amorphous SiO2/HfO2 with an oxide layer of 75% B and 25% V by ML-r²SCAN (remark: a learned potential made the glass; this method failed a lab check; the HfO2 is largely crystalline) → threshold shift -0.163 V
alpha-aluminum, dilute Ga impurity by ML-r²SCAN → heat of solution from its element 0.30 eV